Estimated by a model fitted to DFT

hcp erbium(0001) on top of cubic LaPd3(111) by ML-estimated r2SCAN+rVV10 → work of separation 3 J/m²